Sr3MgPtO6 (R-3c, rhombohedral), B substitutional on O (B(O)), at the defect's most favorable μ limit by ML-r2SCAN with HSE06 band edges (remark: further charges may be stable) → formation energy with the Fermi level at midgap 7.15 eV
SrMg2As2 (P-3m1, trigonal), Se substitutional on As (Se(As)), at the defect's most favorable μ limit by ML-r2SCAN+rVV10 with HSE06 band edges (remark: further charges may be stable) → formation energy with the Fermi level at midgap 0.00 eV
ThGeTe4 (Cmc2_1, orthorhombic), Te interstitial (Te(i)), at the defect's most favorable μ limit by ML-r2SCAN with HSE06 band edges (remark: further charges may be stable) → formation energy with the Fermi level at midgap 1.36 eV
Li3AsO4 (Pmn21), C on O's site by an ML model of the study of a defect (r2SCAN+rVV10, against HSE06's band edges) (remark: further charges may be stable) → defect formation enthalpy at mid-gap E_F under the growth conditions most favourable to the defect 5.46 eV
AsAlTe (Cm, monoclinic), F substitutional on Te (F(Te)), at the defect's most favorable μ limit by ML-r2SCAN+rVV10 with HSE06 band edges (remark: further charges may be stable) → formation energy with the Fermi level at midgap 1.80 eV
SrBi2O6 (P-31m, trigonal), interstitial H (H(i)) by an ML model of the study of a defect (r2SCAN, against HSE06's band edges) (remark: further charges may be stable) → defect formation enthalpy at mid-gap E_F under the growth conditions most favourable to the defect -0.42 eV
ordered Na2Sr0.4Ca0.6ZnAs2 (P1, triclinic), As interstitial (As(i)), at the defect's most favorable μ limit by ML-r2SCAN+rVV10 with HSE06 band edges (remark: further charges may be stable) → formation energy with the Fermi level at midgap 1.36 eV
germanium dioxide (I-42d, tetragonal), F substitutional on O (F(O)), at the defect's most favorable μ limit by ML-r2SCAN with HSE06 band edges (remark: further charges may be stable) → formation energy with the Fermi level at midgap 0.43 eV